Source of all values: a machine-learned model estimating the named method's output, not calculations or measurements. Some random noise has been added.

Applied to substitutional Ga on the Si site complexed with substitutional Pd on the Si site in zinc-blende Si0.5Ge0.5 (an ordered alloy), ML-HSE06 gives the E_bind (neutral pair from neutral constituents, > 0 is attractive) as 0.2 eV.
Turning to the (Au_Si + In_Si) complex in silicon (Si), the ML-HSE06 binding energy (positive if they attract) (between neutral defects) amounts to about 1.06 eV.
Q: What is the ML-HSE06 binding energy (positive if they attract) (between neutral defects) for the (Sr_{Si} + Sc_{Si}) complex in Si? A: about 2.6 eV.
If you need the total vacancy-dopant binding energy for a dopant-vacancy complex of composition N2In2V in diamond-cubic germanium (Fd-3m) (remark: all defects neutral), ML-HSE06 gives 4.85 eV.
As for the Nb_Ge–Zn_i center in zinc-blende Si0.5Ge0.5 (ordered alloy phase), the binding energy Eb (neutral defects, positive means attraction) with ML-HSE06 comes out at 1.6 eV.
System: a complex of an yttrium atom occupying a silicon lattice site and an interstitial oxygen atom in zinc-blende SiGe (ordered alloy phase); functional: ML-HSE06; pair binding energy (neutral pair from neutral constituents, isolated defects minus complex): 1.6 eV.
For a defect pair of an Ag substitutional on Si and an In substitutional on Ge (AgSi–InGe) in zinc-blende SiGe (F-43m, compositionally ordered alloy), we find the ML-HSE06 pairing energy for neutral defects (positive if bound) to be 0.9 eV.
Evaluating the total binding energy for a single Sn2As2V defect in germanium (remark: all defects neutral) with ML-HSE06 gives about 4.11 eV.
Turning to the Zr-Al pair (Zr_{Si}–Al_{Si}) in zinc-blende Si₀.₅Ge₀.₅ (an ordered alloy), the ML-HSE06 Eb (isolated defects minus complex) for neutral defects amounts to 0.4 eV.
The ML-HSE06 functional places the sequential binding energy (energy with which the preformed neutral cluster holds one further neutral interstitial) for interstitial titanium trapped by the As2V cluster in diamond cubic Si (Fd-3m) at 2.38 eV.
For the complex formed by a barium-on-germanium substitution and a magnesium-on-germanium substitution in zincblende Si$_{0.5}$Ge$_{0.5}$ (long-range-ordered alloy), the binding energy (positive if they attract) (between neutral defects) expected from ML-HSE06 is about 2.2 eV.
